Estimates, from a fitted model

# ML-estimated bulk modulus [gigapascals]; ML-estimated melting point [K]; ML-estimated thermal conductivity [W m⁻¹ K⁻¹]
Ba₃ScCrO₆, 114, 2091, 1.7
GePt₂, 198, 1487, 67
NiIrCo, 245, 1642, 56
Ba₀.₃₇La₀.₆₃FeO₂.₈₃₃, 144, 1851, 3.5
Ag₂Se₀.₇₅Te₀.₂₅, 62, 1131, 0.27
LaFe₂, 76, 1260, 8
Pr₂V₃Cr₈Cl₃O₃₀, 43.4, 1071, 2.3
Ba2FeH6, 42.4, 1182, 2.3
EuBaTi2N4, 115, 1889, 4.4
Sc0.21Ti0.79F3.3, 46.4, 1170, 2.4
Nb₄B₅, 272, 3167, 80
Ge₄O₃Te, 32.4, 905, 1.9
LuPt, 132, 2404, 40
YbMg₂Al₂, 51, 1135, 39
FeTi(OH)₆, 68, 767, 1.9
Be₄Cu₅Te₃O₁₈ (C2, monoclinic), 106, 1448, 5.2
Zr₀.₅₁Nb₀.₄₉B₂, 254, 3340, 110
Ag2Sn(ONa)6, 64, 1109, 2.0
Ti3Ni2O7, 175, 1832, 3.7
MgCl, 33.6, 910, 28
Be0.12Zn0.88Te, 53, 1395, 5.0
Ho₃MgNb₃SnO₁₅, 163, 1864, 1.6